* Bi3TaO7 in P-1: ML-r2SCAN+rVV10 bulk elastic modulus 87 GPa
* K2B(IO3)6 in R-3: ML-r2SCAN formation energy per atom -0.7 eV atom⁻¹
* amorphous Si69B27Li4 oxide: ML-r2SCAN+rVV10 (remark: a learned potential made the glass) density 2.1 g/cm^3
* Pnma CaMnO3(010) on P63mc CdSe(10-10): ML-r2SCAN+rVV10 with HSE06 band edges valence-band offset (CaMnO3 minus CdSe) -1.5 eV
* KLiPPtBr11 in P-1: ML-r2SCAN+rVV10 predicted Eg 1.4 eV
* Ra2InGaS5 in Cmc2_1, T = 300 K: ML-r2SCAN lattice contribution to thermal conductivity in the isotopically pure limit 1.2 W/(m·K)
* Ca2AlWO6 in P21/c: ML-r2SCAN+U and HSE06 static εr 19
* Ru4Rh4Pt in I4/mmm: ML-r2SCAN bulk elastic modulus 308 GPa